| Crystal | Symmetry | Functional | Result |
|---|---|---|---|
| CaSc$_2$PdO$_6$ (calcium scandium palladium oxide) | P2$_1$/c, no. 14 | ML-DFT-HSE06 | predicted least direct gap 3.39 eV |
| AgPt$_2$RuSc$_2$Tc | R3m, no. 160 | ML-DFT-r2SCAN | longitudinal sound speed 4.79 km/s |